Compound	Space group	Theory	Hole mass (in the ab plane) [m_e]
GaKPo2	I4/mcm	ML-r2SCAN+rVV10	0.5